Predictions of a model fitted to DFT for possibly hypothetical materials.

Formula & Symmetry & Case & Theory & Remark & Result \\
\hline
P63/mcm Ti5Si3(10-10) on R-3m SrCN2(01-12) & - & - & ML-r²SCAN+rVV10 with HSE06 band edges & this method failed a lab check & electron barrier 0.9 eV \\
Nb2GaC (0001)/YTaO4 (001) interface & - & - & ML-r²SCAN+rVV10 with HSE06 band edges & this method failed a lab check & electron barrier 1.3 eV \\
Sc (0001)/NiSi2 (111) interface & - & - & ML-r²SCAN+rVV10 & this method failed a lab check & work of separation 3.6 J/m² \\
CdAu2F8 & No. 14 & substitutional molybdenum on the cadmium site & ML-r²SCAN with HSE06 band edges & further charges may be stable & transition level above valence band (+1/0) 2.7 eV \\